Output of a DFT surrogate (not first-principles results).

Cs6SrBr8 [R-3] (at 300 K) was studied in ML-r2SCAN+rVV10, where its isotopically pure lattice thermal conductivity equals 0.42 W/(m K).
Within ML-r2SCAN, Na3Bi2V3O12 [#9] (temperature: 300) is found to have a mean lattice thermal conductivity with one isotope of each element at 300 K by the Boltzmann equation in r2SCAN of 0.85 W/(m K).
PdRhF6 [#148] (at 300 K) was studied in ML-r2SCAN+U, where its isotopically pure lattice thermal conductivity equals 12.3 W/(m K).
Within ML-r2SCAN, SrLaGa3O7 [#35] (at 300 K) is found to have an isotopically pure lattice thermal conductivity of 1.47 W/(m K).
Ba6WO6F6 [R-3] (at 300 K) was studied in ML-r2SCAN+rVV10, where its isotopically pure lattice thermal conductivity equals 2.09 W/(m K).
CuIn5S8 [#5] was studied in ML-r2SCAN, where its mean lattice thermal conductivity with one isotope of each element at 300 K by the Boltzmann equation in r2SCAN equals 4.5 W/(m K).
CaGd4Nb2O12 [#14] (temperature: 300) was studied in ML-r2SCAN, where its mean lattice thermal conductivity with one isotope of each element at 300 K by the Boltzmann equation in r2SCAN equals 2.18 W/(m K).
Within ML-r2SCAN+rVV10, CuCrP2Se6 [#146] is found to have a mean lattice thermal conductivity with one isotope of each element at 300 K by the Boltzmann equation in r2SCAN of 2.43 W/(m K).
Mg4Se3S [#193] was studied in ML-r2SCAN+rVV10, where its mean lattice thermal conductivity with one isotope of each element at 300 K by the Boltzmann equation in r2SCAN equals 4.0 W/(m K).
Within ML-r2SCAN+rVV10, Sn3MgTe4 [#62] (temperature: 300) is found to have a mean lattice thermal conductivity with one isotope of each element at 300 K by the Boltzmann equation in r2SCAN of 0.65 W/(m K).
Ba4Mn3ThO12 [#166] (at 300 K) was studied in ML-r2SCAN+U, where its isotopically pure lattice thermal conductivity equals 2.84 W/(m K).
Al3Zn3Si2GeN9 [#40] (at 300 K) was studied in ML-r2SCAN, where its isotopically pure lattice thermal conductivity equals 57 W/(m K).
AgScSe2 [R-3m] (at 300 K) was studied in ML-r2SCAN, where its isotopically pure lattice thermal conductivity equals 1.30 W/(m K).
Ca3NF3 [#221] was studied in ML-r2SCAN, where its mean lattice thermal conductivity with one isotope of each element at 300 K by the Boltzmann equation in r2SCAN equals 10.4 W/(m K).
Cr2S3 [#167] (at 300 K) was studied in ML-r2SCAN, where its isotopically pure lattice thermal conductivity equals 22.0 W/(m K).
Within ML-r2SCAN, Ba2Al2Se5 [I-42m] is found to have a mean lattice thermal conductivity with one isotope of each element at 300 K by the Boltzmann equation in r2SCAN of 0.97 W/(m K).
Within ML-r2SCAN+rVV10, CsCaInS3 [#12] (at 300 K) is found to have an isotopically pure lattice thermal conductivity of 1.26 W/(m K).
Li2AgSbS4 [#82] was studied in ML-r2SCAN+rVV10, where its mean lattice thermal conductivity with one isotope of each element at 300 K by the Boltzmann equation in r2SCAN equals 1.72 W/(m K).
Within ML-r2SCAN+U, RbAl(SeO4)2 [#147] (at 300 K) is found to have an isotopically pure lattice thermal conductivity of 2.03 W/(m K).
CaW2O6 [#162] was studied in ML-r2SCAN, where its mean lattice thermal conductivity with one isotope of each element at 300 K by the Boltzmann equation in r2SCAN equals 5.3 W/(m K).
Within ML-r2SCAN+D4, SmAsAu2S6 [#225] is found to have a mean lattice thermal conductivity with one isotope of each element at 300 K by the Boltzmann equation in r2SCAN of 1.21 W/(m K).
K2SiS4 [#5] (temperature: 300) was studied in ML-r2SCAN, where its mean lattice thermal conductivity with one isotope of each element at 300 K by the Boltzmann equation in r2SCAN equals 0.56 W/(m K).
Within ML-r2SCAN+rVV10, CsErZnTe3 [#63] is found to have a mean lattice thermal conductivity with one isotope of each element at 300 K by the Boltzmann equation in r2SCAN of 1.19 W/(m K).
Within ML-r2SCAN, Ce3FeAlTe7 [#173] (at 300 K) is found to have an isotopically pure lattice thermal conductivity of 0.59 W/(m K).
ZnMoN2 [P63/mmc] (at 300 K) was studied in ML-r2SCAN, where its isotopically pure lattice thermal conductivity equals 15.1 W/(m K).
Within ML-r2SCAN+rVV10, YAgTe2 [#113] (at 300 K) is found to have an isotopically pure lattice thermal conductivity of 1.20 W/(m K).
RbNaCuP [#59] was studied in ML-r2SCAN+rVV10, where its mean lattice thermal conductivity with one isotope of each element at 300 K by the Boltzmann equation in r2SCAN equals 1.62 W/(m K).
AsSb2O5 [C2/c] (at 300 K) was studied in ML-r2SCAN+U, where its isotopically pure lattice thermal conductivity equals 1.36 W/(m K).
NaB4N4H [#14] (at 300 K) was studied in ML-r2SCAN, where its isotopically pure lattice thermal conductivity equals 8.5 W/(m K).
Within ML-r2SCAN, Ca3HgO4 [#47] (at 300 K) is found to have an isotopically pure lattice thermal conductivity of 6.5 W/(m K).
Mg4ZnO5 [Cmc21] (temperature: 300) was studied in ML-r2SCAN, where its mean lattice thermal conductivity with one isotope of each element at 300 K by the Boltzmann equation in r2SCAN equals 33 W/(m K).
LaInO3 [#62] (at 300 K) was studied in ML-r2SCAN, where its isotopically pure lattice thermal conductivity equals 3.8 W/(m K).